{"compound": "film of Sc5Si3(0001) (P63/mcm) on CaF2(110) (Fm-3m), coincidence cell 4", "method": "ML-r2SCAN+rVV10", "remark": "this method failed a lab check", "work of separation [J/m²]": 1.14}
{"compound": "Zr3CrBiSb", "space_group": "No. 189", "method": "ML-r2SCAN, quasi-harmonic to first order", "direction-averaged linear expansion coefficient αL(300 K) computed with the r2SCAN functional [×10⁻⁶ K⁻¹]": 10.1}
{"compound": "Te-Se-Ge-Al glass (28 at.% Se, 13 at.% Ge and 10 at.% Al, balance Te)", "method": "ML-r2SCAN with HSE06's shift", "remark": "a learned potential made the glass; this method failed a lab check", "predicted E_Tauc [eV]": 0.81}
{"compound": "solid solution of cadmium in aluminum at a temperature of 650 K", "method": "ML-r2SCAN", "segregation free energy at grain boundaries (ΔF_seg) [eV]": -0.37}